Estimated by a model fitted to DFT

compound & space group & case & method & result \\
\hline
4H-SiC & P63mc & Br on C's site next to Se on Si's site & ML-HSE & binding energy (positive if they attract) (Br_C(+2) + Se_Si(+1) → Br_C–Se_Si(+3)) 0.92 eV \\
2H-WSe$_{2}$ & - & molybdenum–carbon defect pair (Mo$_{W}$–C$_{i}$) & ML-estimated HSE & binding energy (positive if they attract) (between neutral defects) 0.19 eV \\
diamond cubic Si & - & vacancy–chromium defect pair (V$_{Si}$–Cr$_{i}$) & ML-predicted HSE & binding energy (positive if they attract) (v_Si(0) + Cr_i(+1) → v_Si–Cr_i(+1)) 2 eV \\
monoclinic ZrO2 & P21/c & Y on Zr's site next to interstitial Cr & surrogate HSE & binding energy (positive if they attract) (Y_Zr(-1) + Cr_i(+2) → Y_Zr–Cr_i(+1)) 0.64 eV \\
cubic GaP & - & zirconium–vacancy defect pair (Zr$_{Ga}$–V$_{P}$) & surrogate HSE & binding energy (positive if they attract) (between neutral defects) 2.15 eV \\
β-Si3N4 & P63/m & In on Si's site next to interstitial O & ML-HSE & binding energy (positive if they attract) (In_Si(0) + O_i(0) → In_Si–O_i(0)) 0.71 eV \\
wurtzite GaN & - & phosphorus–tin defect pair (P$_{Ga}$–Sn$_{Ga}$) & ML-predicted HSE & binding energy (positive if they attract) (between neutral defects) 0.45 eV \\
InGaZnO$_{4}$ & P2/m & magnesium–titanium defect pair (Mg$_{In}$–Ti$_{Zn}$), ordered alloy structure & ML-HSE & binding energy (positive if they attract) (Fermi level at the valence band's top) 0.1 eV \\
β-Ga$_{2}$O$_{3}$ & - & indium–nitrogen defect pair (In$_{Ga}$–N$_{i}$) & ML-HSE & binding energy (positive if they attract) (In_Ga(0) + N_i(+2) → In_Ga–N_i(+2)) -0.34 eV \\
cubic Y2O3 & Ia-3 & Ge on Y's site next to interstitial Cl & ML-predicted HSE & binding energy (positive if they attract) (Ge_Y(+1) + Cl_i(+1) → Ge_Y–Cl_i(+2)) 0.47 eV \\
zinc-blende ZnTe & - & aluminum–iron defect pair (Al$_{Zn}$–Fe$_{Zn}$) & ML-HSE & binding energy (positive if they attract) (Fermi level at the conduction band's bottom) 0.12 eV \\
zinc-blende GaAs & F-43m & C on As's site next to Ti on Ga's site & ML-predicted HSE & binding energy (positive if they attract) (C_As(-1) + Ti_Ga(0) → C_As–Ti_Ga(-1)) 0.07 eV \\
alpha-quartz GeO$_{2}$ & P3$_{1}$21 & silver–potassium defect pair (Ag$_{Ge}$–K$_{Ge}$) & surrogate HSE & binding energy (positive if they attract) (Ag_Ge(0) + K_Ge(0) → Ag_Ge–K_Ge(0)) 2.9 eV \\
alpha-Al$_{2}$O$_{3}$ & R$\bar{3}$c & lutetium–sodium defect pair (Lu$_{Al}$–Na$_{Al}$) & estimated HSE & binding energy (positive if they attract) (Lu_Al(0) + Na_Al(-1) → Lu_Al–Na_Al(-1)) 0.39 eV \\
monoclinic HfO$_{2}$ & P2$_{1}$/c & aluminum–oxygen defect pair (Al$_{Hf}$–O$_{i}$) & ML-estimated HSE & binding energy (positive if they attract) (Al_Hf(0) + O_i(+2) → Al_Hf–O_i(+2)) 1.24 eV \\
bixbyite In2O3 & Ia-3 & Ca on In's site next to F on O's site & surrogate HSE & binding energy (positive if they attract) (Ca_In(-1) + F_O(+1) → Ca_In–F_O(0)) 0.73 eV \\
C & Fd-3m & F on C's site next to interstitial C & ML-estimated HSE & binding energy (positive if they attract) (F_C(0) + C_i(0) → F_C–C_i(0)) 6.58 eV \\
rhombohedral perovskite LaAlO$_{3}$ & - & scandium–vacancy defect pair (Sc$_{La}$–V$_{La}$) & ML-estimated HSE & binding energy (positive if they attract) (Sc_La(0) + v_La(-2) → Sc_La–v_La(-2)) 0.24 eV \\
CuAu-I ordered InGaAs2 & P-4m2 & Re on In's site next to interstitial F, an ordered alloy & surrogate HSE & binding energy (positive if they attract) (Fermi level at mid-gap) 0.54 eV \\
wurtzite AlN & P6$_{3}$mc & iron–zinc defect pair (Fe$_{Al}$–Zn$_{Al}$) & ML-HSE & binding energy (positive if they attract) (between neutral defects) 0.34 eV \\
zinc-blende GaSb & - & lanthanum–silicon defect pair (La$_{Ga}$–Si$_{Ga}$) & surrogate HSE & binding energy (positive if they attract) (Fermi level at the valence band's top) 0.12 eV \\
wurtzite BeO & - & boron–phosphorus defect pair (B$_{Be}$–P$_{Be}$) & ML-predicted HSE & binding energy (positive if they attract) (B_Be(+1) + P_Be(-1) → B_Be–P_Be(0)) 1.61 eV \\
alpha-quartz SiO$_{2}$ & P3$_{2}$21 & complex of an aluminum substitutional on silicon and an interstitial vanadium atom & ML-predicted HSE & binding energy (positive if they attract) (between neutral defects) 5.62 eV \\
Si2N2O & Cmc21 & Se on N's site next to interstitial Na & ML-estimated HSE & binding energy (positive if they attract) (between neutral defects) 2.98 eV \\
zinc-blende ZnS & - & molybdenum–lithium defect pair (Mo$_{Zn}$–Li$_{i}$) & ML-predicted HSE & binding energy (positive if they attract) (Mo_Zn(+1) + Li_i(+1) → Mo_Zn–Li_i(+2)) -0.28 eV \\
hexagonal La2O3 & P-3m1 & P on O's site next to Sr on La's site & estimated HSE & binding energy (positive if they attract) (P_O(-1) + Sr_La(-1) → P_O–Sr_La(-2)) -0.05 eV \\
cuprite (Cu$_{2}$O) & - & carbon–silicon defect pair (C$_{O}$–Si$_{Cu}$) & surrogate HSE & binding energy (positive if they attract) (C_O(-1) + Si_Cu(0) → C_O–Si_Cu(-1)) 1.63 eV \\
rutile SnO$_{2}$ & P4$_{2}$/mnm & iodine–selenium defect pair (I$_{O}$–Se$_{O}$) & ML-estimated HSE & binding energy (positive if they attract) (Fermi level at the conduction band's bottom) 0.41 eV \\
tetragonal SrTiO3 & I4/mcm & S on O's site next to a vacancy of Sr & surrogate HSE & binding energy (positive if they attract) (S_O(+6) + v_Sr(-2) → S_O–v_Sr(+4)) 2.03 eV \\
CaF2 & Fm-3m & Cd on Ca's site next to interstitial vanadium (V, which isn't a vacancy) & estimated HSE & binding energy (positive if they attract) (Cd_Ca(+1) + vanadium_i(+2) → Cd_Ca–vanadium_i(+3)) -0.41 eV \\
rutile TiO$_{2}$ & P4$_{2}$/mnm & rhenium–vacancy defect pair (Re$_{Ti}$–V$_{O}$) & ML-HSE & binding energy (positive if they attract) (Re_Ti(0) + v_O(+1) → Re_Ti–v_O(+1)) 0.33 eV \\
MgO & Fm-3m & Cl on O's site next to interstitial Fe & estimated HSE & binding energy (positive if they attract) (Cl_O(+1) + Fe_i(0) + e⁻ → Cl_O–Fe_i(0)) 0.24 eV \\